Surrogate-model predictions

ML-r2SCAN+rVV10 gives a film of Pm-3m NbO(110) on Fm-3m ScB<sub>12</sub>(110) a work of separation of 3.17 J/m². ML-r2SCAN+rVV10 gives P4/mbm YB4(001) on Pnma BaBr2(100) (remark: this method failed a lab check: work of separation) a work of separation of 0.78 J/m². ML-r2SCAN+rVV10 predicts that a film of P-3m1 Sb<sub>2</sub>Te(0001) on P-3c1 Mg<sub>4</sub>Nb<sub>2</sub>O<sub>9</sub>(0001) (remark: this method failed a lab check: work of separation) has a work of separation of 0.35 J/m². ML-r2SCAN+rVV10 gives a film of Cmcm LaRh(001) on Fm-3m SrSe(100) (remark: this method failed a lab check: work of separation) a work of separation of 0.79 J/m².